Surrogate-model predictions

When a TiIr₃(100)/SrRuO₃(010) stack is calculated with ML-predicted r2SCAN+rVV10, the work of separation is 5.03 J/m². We ran ML-predicted r2SCAN+rVV10 on a ScS(100)/Sr₂Ru₃O₁₀(100) stack and found that its work of separation is 3.3 J/m². We ran ML-predicted r2SCAN+rVV10 on Fm-3m TaC(100) on Cmcm CrB(010) and found that its work of separation is 3.82 J/m². We ran ML-predicted r2SCAN+rVV10 on a Co₂AlSi₂(011̄1)/ZnSe(110) stack (remark: this method failed a lab check: work of separation) and found that its work of separation is 1.29 J/m². We ran ML-predicted r2SCAN+rVV10 on a GaP(111)B/Tb₂O₂Te(101) stack and found that its work of separation is 1.2 J/m². We ran ML-predicted r2SCAN+rVV10 on La(001) on a 4H-type SiC(112̄0) substrate (remark: this method failed its lab check) and found that its work of separation is 2.86 J/m². We ran ML-predicted r2SCAN+rVV10 on a BaAg₅(112̄1)/Pd₄Se(001) stack and found that its work of separation is 2.91 J/m². We ran ML-predicted r2SCAN+rVV10 on Fm-3m Au(110) on Pnma IrGe(001) and found that its work of separation is 2.23 J/m². We ran ML-predicted r2SCAN+rVV10 on a Mo₃Si(100)/Ta₄N₅(001) stack and found that its work of separation is 3.28 J/m². When a Ca₂Nb₂O₇(110)/HfSe₃(101̄) stack is calculated with ML-predicted r2SCAN+rVV10, the work of separation is 0.68 J/m². When Na(110) on a NbO(110) substrate is calculated with ML-predicted r2SCAN+rVV10 (remark: this method has passed no lab check, and failed one on pairs that react), the work of separation is 1.19 J/m². When Fd-3m YRh2(100) on P6/mmm ScB2(11-20) is calculated with ML-predicted r2SCAN+rVV10, the work of separation is 4.14 J/m². When Pt(001) on a quartz-type GeO₂(0001) substrate is calculated with ML-predicted r2SCAN+rVV10 (remark: this method failed a lab check: a work of adhesion's change between two substrates), the work of separation is 0.44 J/m². When Pm-3m YZn(100) on C2221 Y3TaO7(010) is calculated with ML-predicted r2SCAN+rVV10 (remark: this method failed a lab check: work of separation), the work of separation is 1.49 J/m². When P63/m Si3N4(0001) on P-6m2 GaSe(0001) is calculated with ML-predicted r2SCAN+rVV10, the work of separation is 0.44 J/m². We ran ML-predicted r2SCAN+rVV10 on Fm-3m HoAs(100) on Pnma BaH2(100) (remark: this method failed a lab check: work of separation) and found that its work of separation is 1.08 J/m².